Machine-learning estimates for known or invented materials:

According to ML-r2SCAN, the copper lutetium silicide CuLuSi$_2$ in Pmma, no. 51 has a K$_0$ of 110 GPa.

At the ML-PBEsol level, Ta$_2$Mg intermetallic in I4/mcm, no. 140 shows a K$_0$ of 127 GPa.

According to ML-r2SCAN, MgNi4Al3 in P4/mmm has a K$_0$ of 151 GPa.

At the ML-r2SCAN level, the gold mercury arsenide Au$_2$HgAs$_2$ in C2/m, no. 12 shows a K$_0$ of 49.8 GPa.

According to ML-r2SCAN, LaYAl10Pd4 in I4/mmm has a K$_0$ of 111 GPa.

According to ML-r2SCAN, La$_{24}$Pd$_3$Ru$_3$Rh$_8$WAu in P2$_1$/m, no. 11 has a K$_0$ of 49.9 GPa.

At the ML-r2SCAN level, Sc$_2$Zr$_5$ intermetallic in Pmmn, no. 59 shows a K$_0$ of 80 GPa.

According to ML-r2SCAN+rVV10, ZrTi2Te6 in P312 has a K$_0$ of 28.2 GPa.

According to ML-r2SCAN+rVV10, Al9P8N in P1 has a K$_0$ of 98 GPa.

According to ML-r2SCAN, the holmium hafnium beryllium antimonide Ho$_9$Hf$_3$Be$_2$Sb$_4$ in P-3m1, no. 164 has a K$_0$ of 71 GPa.

At the ML-r2SCAN level, Ti2TaGe6 in R-3m shows a K$_0$ of 135 GPa.

At the ML-r2SCAN level, LaPd$_2$In intermetallic in P6$_3$/mmc, no. 194 shows a K$_0$ of 86 GPa.

At the ML-r2SCAN+rVV10 level, C$_{20}$Ca$_{20}$N$_2$Se$_8$Zn in P-1, no. 2 shows a K$_0$ of 64 GPa.

At the ML-r2SCAN+U level, CaGdGaAs$_2$O$_9$ in P-1, no. 2 shows a K$_0$ of 112 GPa.

According to ML-r2SCAN, YSc$_2$Al intermetallic in Pmc2$_1$, no. 26 has a K$_0$ of 61 GPa.

According to ML-r2SCAN, GdTl in Pm-3m has a K$_0$ of 59 GPa.